Machine-learning estimates for known or invented materials (not first-principles results):

We ran ML-r²SCAN on K16Mg3Ti2Bi6As4 [P-4] and found that its high-frequency edge of the phonon DOS is 298 cm^-1. When the (001) surface of YPaO₄ [I4₁/a] is calculated with ML-r²SCAN, the direction-averaged surface stress (tensile positive) is 2.4 N/m. When KYMgCl₆ [P-31c] is calculated with ML-r2SCAN+rVV10 shifted to the HSE06 gap, the static refractive index n(0) is 1.6. When Ca2Os4SiP3 [P-3] is calculated with ML-r²SCAN, the dip reflectivity R_dip is 38 %. We ran ML-r2SCAN shifted to the HSE06 gap on Pd₃InF₈ [P1] and found that its refractive index at a wavelength of 589 nm is 2.3. We ran ML-r2SCAN+U on UNiMoO₆ [P312] and found that its VB1–VB2 splitting in the spin channel of the VBM is 0.27 eV. When KCd₂SbTe₁₄Pb₁₃ [P321] is calculated with ML-r2SCAN+rVV10, the highest LO phonon frequency at Γ is 143 cm^-1. We ran ML-r²SCAN on KGaO₂ [Pna2₁] and found that its maximum thickness-mode electromechanical coupling coefficient k_t² is 7.7 %. When Zr₃IrPd [Cmcm] is calculated with ML-r²SCAN, the figure of merit ρ_0λ is 15 ×10⁻¹⁶ Ω m². When Va_O in Sr₆MgTi(BO₃)₆ [R-3] is calculated with ML-r2SCAN with HSE06 band edges (remark: further charges may be stable), the (0/-) charge transition level below the CBM is 0.5 eV. When F_S in Ag₃TaS₄ [P-43m] (at the chemical potential limit most favorable to the defect) is calculated with ML-r2SCAN+rVV10 with HSE06 band edges (remark: further charges may be stable), the E_f(q = +1, E_F = E_VBM) is 0.9 eV. When a neutral Pd vacancy in Pd6BiSbS8 [P-42m] is calculated with ML-r2SCAN+rVV10, the vacancy-induced change in total magnetic moment is 0.00 μ_B.